In place of calculations or measurements, all entries below give a machine-learned model's estimate of what the named method would yield. Some random noise has been added.

ML-r2SCAN predicts the interfacial segregation energy (energy at the preferred interface site, taking the semiconductor interior as zero) for the Te_Si substitutional defect at an interface site in the PdTe/Si(111) stack (remark: an idealized interface) to be -1.8 eV.
If you need the segregation energy for a single Mo interstitial sitting between the Ir film and the Si(111) surface (remark: an idealized interface), ML-r2SCAN gives -1.81 eV.
The predicted bulk-to-interface segregation energy for Hf at an interstitial site in the interfacial region of RhSi/Ge(001) (remark: an idealized interface), using ML-r2SCAN, is -3.1 eV.
Estimated minimum segregation energy (interface minus semiconductor interior, at the most favourable site) for an interstitial Pt atom at the interface of NiSb (NiAs type) on Si(001) (remark: an idealized interface) (ML-r2SCAN): -2.2 eV.
Checked the ML-r2SCAN segregation energy (negative when the best interface site is more stable than a site inside the semiconductor) for the In (body-centred tetragonal)/Ge(001) interface with the Si_Ge substitutional defect (remark: an idealized interface) and got about -0.4 eV.
Note on ZrSi2 on SiGe(001) with Se on the Si sublattice at the interface (remark: an idealized interface): interfacial dopant segregation energy with ML-r2SCAN is -1.9 eV.
The bulk-to-interface transfer energy (dopant energy at the best interface site minus that in the semiconductor) obtained with ML-r2SCAN for amorphous SrO on SiGe(001) with S substituting for Si at the interface (remark: an idealized interface; a learned potential made the glass) is -1.3 eV.
For S substituting for Si at an interface site in the TiNi2Ga/Si(001) stack (remark: an idealized interface), the interfacial segregation energy expected from ML-r2SCAN is about -2.1 eV.
ML-r2SCAN predicts the best-site segregation energy for substitutional Be at the interface between GdSi2 and Si(001) (remark: an idealized interface) to be -1.84 eV.
Within ML-r2SCAN, the segregation energy (best interface site versus semiconductor bulk, negative values favour pile-up) for interstitial B at the GdSi/SiGe(001) interface (remark: an idealized interface) comes to -3.3 eV.
